These calculated values have been blurred a little, so none is exact

| Crystal | Symmetry | Case | Method | Result |
|---|---|---|---|---|
| wurtzite gallium(III) nitride | P6_3mc | Fe–In defect pair (Fe_Ga–In_Ga) | approximate HSE06 | binding energy (positive if they attract) (between neutral defects) -0.28 eV |
| zinc-blende gallium(III) arsenide | - | Cu–Te defect pair (Cu_Ga–Te_As) | approximate HSE06 | binding energy (positive if they attract) (Cu_Ga(-1) + Te_As(+1) → Cu_Ga–Te_As(0)) 0.27 eV |